Estimates, from a fitted model

ML-estimated shear modulus [GPa]:
CuMgO6Pt2 | 67
Sr2CaSn2O7 (strontium calcium tin oxide) | 76
Y0.98Tm0.02 intermetallic | 25.1
Li4MnAu3F15 (lithium manganese gold fluoride) | 17.9
Yb0.94Zr0.06 (Im-3m) | 10.6
YSn2Co intermetallic | 37.3
HfSb1.98P0.02 | 51
BeIn2Te2S2 | 19.7
Ta2Cr5Sb3O23 | 66
Mn2PdB2 (manganese palladium boride) | 91
Zr0.9Ta0.1C0.94 (zirconium tantalum carbide) | 175
Nb2Ge0.67As0.33C | 110
Li3Ti2 intermetallic | 15.2
GeN5H11Si3 | 11.7
Rb3Pt2P5Se18 | 8.9
GdCo2Ge1.92Si0.08 | 70